| Formula | Space group | Method | Estimated energy band gap [eV] |
|---|---|---|---|
| B1 C1 Ca3 Cl2 N1 | Pnma, #62 | ML-r²SCAN | 2.43 |
| Ag1 Cs1 I2 | I4/mcm, #140 | ML-optB88-vdW | 2.39 |
| ordered MnCoGe0.25Si0.75 | Pm, #6 | ML-r²SCAN | 0.00 |
| Ba2 In3 La1 | Cmmm, #65 | ML-r²SCAN | 0.00 |